Compound  Space group  System  Theory  Remark  (0/1−) CTL above the VBM [eV]
AgScTe2  #113  V_Ag  ML-r2SCAN+rVV10 with HSE06 band edges  further charges may be stable  0.00